Predictions of a model fitted to DFT for real and hypothetical materials

ML-r²SCAN gives orthorhombic MgZn2Ge2 [Pmmn, #59] an imaginary part of the dielectric function at 633 nm of 31.

ML-r2SCAN+rVV10 gives hexagonal Ba2Sr2Cu2WC3 [P63/mmc, #194] an imaginary part of the dielectric function at 633 nm of 8.

ML-r²SCAN gives hexagonal CoAgSn [P63/mmc, #194] an imaginary part of the dielectric function at 633 nm of 21.

ML-r²SCAN gives tetragonal NbCoMnB2 [I-4m2, #119] an imaginary part of the dielectric function at 633 nm of 25.